Estimates, from a fitted model

Columns: ML-estimated bulk modulus K [GPa]; ML-estimated volume per atom [Å³ per atom]; ML-estimated linear expansion coefficient [10⁻⁶/K]; ML-estimated Debye temperature [kelvins]; ML-estimated thermal conductivity [W/(m K)]
CsZrAlO$_4$ 70 16.86 9 381 2.08
Ni$_2$Co 190 10.94 13 463 139
La2Si4CN6 160 12.41 5.2 620 6.7
AlFe$_2$C 180 10.54 11 553 17.9
La$_{0.24}$B$_6$Pt$_{0.76}$ 210 8.87 5.5 682 31.9
ZrTiFe 130 16.96 9 317 12.7
Fe$_{0.7}$Ni$_{3.3}$ (Fm$\bar{3}$m, #225) 180 11.11 12 454 102
Ca$_{0.92}$Ru$_4$Sb$_{2.54}$Sn$_{9.46}$ 100 22.1 12 257 2.69
EuBi2 43 31.8 18 140 8.5
NiSnP$_2$ (P6$_3$/mmc, #194) 90 17.10 12 348 18.6
NiSi$_{1.94}$Sn$_{0.06}$ 150 13.42 12 448 42.1
Al$_{0.9}$Ga$_{0.1}$ (Fm$\bar{3}$m, #225) 77 16.80 21 405 119
LiLuSe$_2$ 46 22.4 17 242 2.67
Eu$_2$CdSb$_2$ 41 31.0 16 190 0.96
TeN$_3$ 16 17.64 28 189 3.51
Mn$_3$As 78 13.86 20 336 5.0